Surrogate-model predictions

α-Al2O3, substitutional Ag on the Al sublattice diffusing with a Al vacancy in charge state -5 by estimated r2SCAN => migration enthalpy 2.34 eV
SiC [P63mc], sulfur hopping via vacancies, 4H, on C's site, paired with a vacancy of C, charge 0 by ML-predicted HSE06 => migration barrier 3.94 eV
TiO2 [I41/amd], vacancy-assisted Zn on Ti sites (with V_Ti), q = -6, anatase by estimated HSE06 => hopping barrier for long-range diffusion 2.11 eV